ML estimates (not first-principles results)

At the ML-r²SCAN level, Ti3Pt on Cd2SeTe(001) shows an energy per unit interface area of 0.03 J/m^2.